These calculated values have been blurred a little, so none is exact

1. h-BN in P63/mmc, complex of one Mg atom in place of a host B atom and an empty B lattice site at nearest-neighbour separation: approximate HSE06 (remark: Mg_B–v_B(+1) can rearrange into a lower defect; Mg_B–v_B can rearrange into a lower defect; v_B can rearrange into a lower defect) binding energy when E_F lies at the valence band's top 3.19 eV
2. 4H-SiC, O_i interstitial: approximate HSE06 transition level above valence band (+1/0) 0.11 eV